* PaCuSc [Pnma, no. 62]: ML-DFT-r2SCAN interband ε2 (0.75 eV) 57
* Ta6I5Ga [C2/m]: ML-DFT-r2SCAN interband ε2 (0.75 eV) 10.5